Neural-network predictions for materials that may not exist:

[ML-r2SCAN] Sr6MgZn (I4/mmm): maximum plasma energy ħω_p = 3.2 eV
[ML-r2SCAN] Sc2Ni3Ge (R-3m): maximum plasma energy ħω_p = 5.7 eV
[ML-r2SCAN] Ca2Pt3Ga4Sb (P-4m2): maximum plasma energy ħω_p = 5.4 eV
[ML-r2SCAN] La2Ni2SnC (Immm): maximum plasma energy ħω_p = 3.8 eV